Estimates, from a fitted model

Columns: ML-estimated surface electron affinity [eV]; ML-estimated Debye temperature [kelvins]
Nb0.5V0.5I2.87, 4.56 120
DyO2, 1.34 420
La3AgGeSe7, 3.60 230
S0.92Se0.08, 3.63 180
Mg0.52Zn0.48S, 3.10 350
H2Se, 2.66 170
KLi2Sb [#225], 1.88 270
Ag1.92K0.08H3C6SClO4 [#14], 3.34 220
AlP0.1Sb0.9, 3.95 300
Li0.99K0.01F, -2.40 690
Rb12BaMn2TeSe8, 1.17 150
SrTl2GeSe4, 4.05 150
Ba5Dy4Cu6Sn3Te20, 3.58 180
Cs3Ru2I9, 4.26 97
CeO1.3845Te0.5655, 2.90 300
BaCo2GeSe4, 4.05 220